| crystal | symmetry | system | theory | remark | result |
|---|---|---|---|---|---|
| HgAl2GeAs4 (102) surface | I-42m | - | ML-r2SCAN | - | ionization energy 5.33 eV |
| Mg2Mn3Cr4O12 | Amm2 | - | ML-r²SCAN+U | without LO-TO splitting | highest zone-center phonon frequency 681 cm-1 |
| a-GaAsSe (atomic ratio Ga:As:Se = 15:12:73) | - | - | ML-r²SCAN+rVV10 | a learned potential made the glass | density 4.46 g/cm³ |
| aluminium | Pm-3n | dilute Sc impurity | ML-r2SCAN | - | heat of solution from its element -1.16 eV |
| Ti4FeRh5 | C2 | - | ML-r2SCAN | - | plasma frequency 2.87 eV |
| Al3Cu2Pd6Pt24 | I-4 | - | ML-r2SCAN | without LO-TO splitting | highest zone-center phonon frequency 274 cm-1 |
| Mg7CdGeSe3S7 | Pbcm | - | ML-r²SCAN+rVV10 | - | predicted band gap 1.54 eV |
| C2/m As2Te3(001) on R-3 In6WO12(0001) | - | - | ML-r²SCAN+rVV10 with HSE06 band edges | - | valence offset (film less substrate) 2.92 eV |
| Ta2Se–6H-SiC (0001) interface | - | - | ML-r²SCAN with HSE06 band edges | this method failed a lab check | electron barrier 0.50 eV |
| SmPd2Pb | Pmma | neutral Pb vacancy, Pb-rich | ML-r2SCAN | - | formation energy 1.58 eV |
| Co3RuPd2 | P4/mmm | (001) surface | an ML model of the study of adsorption in HSE06 (starting from r²SCAN's structures) | - | adsorption energy of S by HSE06 -1.55 eV |
| BaSi3/a-HfO2 | - | - | ML-r2SCAN | a learned potential made the glass | unrelaxed work of separation 1.60 J/m² |
| Co3Si5B3Mo9 | Pnma | - | ML-r2SCAN | - | plasma frequency 2.17 eV |
| YAu2Zn4 (211) surface | P42/mnm | - | ML-r2SCAN | - | surface energy 1.11 J/m2 |
| ZrHf15C8N8 (010) surface | P1 | - | ML-LDA | - | surface energy 1.98 J/m2 |
| Ag2BeSnS4 | I-42m | vacancy on the silver sublattice | ML-DD-RSH-CAM | further charges may be stable | transition level above valence band (0/-1) 0.13 eV |
| Na5Au3Ti4O12 | C2/m | - | ML-HSE06 | - | predicted band gap 2.53 eV |
| Ca3Ge2 (401) surface | P4/mbm | - | ML-r2SCAN | - | work function 3.03 eV |
| Mg2Al2O5 | P-1 | chlorine substitutional on oxygen, defect formation energy minimized over growth conditions | ML-r²SCAN with HSE06 band edges | further charges may be stable | formation energy with Fermi level in mid gap 1.73 eV |
| IrGa on diamond(111) | - | - | ML-r²SCAN with HSE06 band edges | this method failed a lab check | electron barrier 4.43 eV |
| Gd2Mg6PdO11 | C2221 | at 300 K | ML-r2SCAN | - | isotopically pure lattice thermal conductivity 5.4 W/(m K) |
| Be3Zn2Cd6HgS12 | P31m | - | ML-r2SCAN | - | electronic permittivity by r2SCAN 5.65 |
| Sc2RuIr | Fm-3m | - | ML-r2SCAN | - | phonon-limited resistivity at 300 K 3.72 μΩ cm |
| BaFe2(V2O7)2 (01-1) surface | P-1 | from the bulk band edges | ML-r²SCAN+U | - | ionization energy 7.97 eV |
| InAlN2 | P21 | magnesium substitutional on indium, defect formation energy minimized over growth conditions | ML-r²SCAN with HSE06 band edges | further charges may be stable | formation energy with Fermi level in mid gap 0.97 eV |
| P63/mmc K3Bi(10-10) on I41/a SrZnF4(001) | - | - | ML-r²SCAN+rVV10 | this method failed a lab check | work of separation 0.50 J/m² |
| AlGaAs (Al content 37.5%)/AlP heterojunction, strained to InP (001) | - | - | ML-HSE06 + SOC | this method failed a lab check | electron barrier from the first layer into the second -0.32 eV |
| a-GeAsSe (atomic ratio Ge:As:Se = 30:26:44) | - | - | ML-r²SCAN+rVV10 | a learned potential made the glass | Young's modulus 24.4 GPa |
| Re3Bi/a-SiO2 | - | - | ML-r2SCAN | a learned potential made the glass | unrelaxed work of separation 0.04 J/m² |
| Dy2O3 (110) contacted by Sn (100) | - | - | ML-r²SCAN+rVV10 with HSE06 band edges | this method failed a lab check; 4f levels left out | electron barrier 1.82 eV |
| OsSi7O16 | Cc | - | ML-r2SCAN | - | electronic permittivity 2.53 |
| BaSr3F8 | Pm-3m | oxygen substitutional on fluorine, defect formation energy minimized over growth conditions | ML-r²SCAN with HSE06 band edges | further charges may be stable | formation energy with Fermi level in mid gap 1.31 eV |